# Predictions of a model fitted to DFT for real and hypothetical materials

[ML-r2SCAN+rVV10] amorphous B0.94Mg0.06O0.96N0.34 (remark: a learned potential made the glass): density = 2.05 g/cm³